Surrogate-model predictions

Crystal	Symmetry	Case	Method	Remark	Result
wurtzite ZnO	P63mc	lithium atom at an interstitial site beside substitutional indium on the zinc sublattice	surrogate HSE06	-	binding energy of the complex formed via In_Zn(+1) + Li_i(+1) → In_Zn–Li_i(+2) -0.49 eV
α-quartz SiO2	-	interstitial F next to the V_O defect	estimated HSE06	shallow levels aren't counted	+1/-1 thermodynamic level (from VBM) 4.61 eV
ZB InP	-	Be on In's site next to Sr on In's site	ML-HSE06	-	binding energy for all-neutral constituents 0.83 eV
BeO	P63mc	C_O bound to a nearest-neighbour O vacancy in the -2 charge state, wurtzite	surrogate r2SCAN	-	rate-limiting migration barrier 5.23 eV
cubic BN	-	Mn at a B site next to a vacant B site	ML-estimated HSE06	shallow levels aren't counted	0/-1 level, VBM-referenced 2.11 eV
Si	Fd-3m	interstitial Pd diffusion, diamond-cubic, charge +1	ML-estimated r2SCAN	-	activation energy for migration 0.24 eV
zinc-blende GaAs	F-43m	complex of Al replacing a Ga atom and Si replacing a Ga atom	estimated HSE06	-	binding energy of the complex formed via Al_Ga(0) + Si_Ga(+1) → Al_Ga–Si_Ga(+1) -0.02 eV
diamond	-	complex of substitutional N on the C sublattice and a Ni_i interstitial	estimated HSE06	shallow levels aren't counted	thermodynamic charge transition level (+2/+1) from the valence band 0.36 eV
Pt	-	Sr_Pt–V_Pt pair, fcc	ML-predicted r2SCAN	-	activation energy for migration 1.91 eV
Al2O3	-	As_i, q = +3, θ-phase	ML-estimated HSE06	-	migration enthalpy 1.16 eV
wurtzite GaN	P63mc	one Y atom in place of a host Ga atom paired with a vacancy left by a missing Ga atom at nearest-neighbour distance	estimated HSE06	shallow levels aren't counted	ε(-2/-3) above the valence band maximum 2.21 eV
m-HfO₂	-	complex formed by vanadium at an interstitial site and substitutional As on the Hf site	ML-predicted HSE	-	association energy (positive means attraction) for As_Hf⁺¹ + vanadiumᵢ⁺³ -> (As_Hf-vanadiumᵢ)⁺⁴ 0.07 eV
bulk 2H-WSe2	-	Ge on W's site next to Nb on W's site	estimated HSE06	shallow levels aren't counted	ε(0/-1) − E_V 0.05 eV
α-SnO	P4/nmm	single W atom replacing Sn with Ti on the Sn sublattice as its nearest neighbour	ML-predicted HSE06	-	complex binding energy, Ti_Sn(0) + W_Sn(+2) → Ti_Sn–W_Sn(+2) -0.03 eV
bixbyite In2O3	-	nearest-neighbor pair of a potassium interstitial and interstitial beryllium	surrogate HSE06	-	pair binding energy at total charge +3 -0.53 eV
LiTaO3	R3c	Ag interstitial with charge 0, rhombohedral	surrogate r2SCAN	-	migration barrier 0.73 eV
InGaZnO4	P2/m	P at a Ga site beside Al replacing a Ga atom, an ordered alloy	ML-predicted HSE06	-	energy lowering upon pairing, Al_Ga(0) + P_Ga(+2) → Al_Ga–P_Ga(+2) 0.07 eV
zinc-blende SiC	-	Ga_Si substitutional defect directly beside the B-on-Si substitution	ML-predicted HSE06	shallow levels aren't counted	thermodynamic charge transition level (-1/-2) from the valence band 1.04 eV
wurtzite AlN	-	Ba on Al's site next to Y on Al's site	ML-estimated HSE06	shallow levels aren't counted	thermodynamic charge transition level (+1/0) from the valence band 1.07 eV
2H-WS2	P63/mmc	nearest-neighbour pair of the Li interstitial and Y at a site normally held by W	ML-estimated HSE06	-	fixed-charge binding energy (q = 0) 0.61 eV
cubic ZnTe	-	complex of Cu substituting for Zn and Mo on the Zn site	ML-HSE06	shallow levels aren't counted	(+1/0) level measured from the valence band maximum 0.16 eV
β-Ga2O3	-	complex of a vacant oxygen site and interstitial nitrogen	ML-HSE06	-	fixed-charge binding energy for v_O(+2) + N_i(-1) → v_O–N_i(+1) 2.86 eV
BAs	F-43m	B-site Ti with an adjacent B vacancy [-2], zinc-blende	ML-estimated r2SCAN	-	migration barrier 3.7 eV
germanium	-	1NN complex of Cr at an interstitial site with the Hf-on-Ge substitution	ML-predicted HSE06	-	association energy for Hf_Ge(0) + Cr_i(+2) → Hf_Ge–Cr_i(+2) 0.43 eV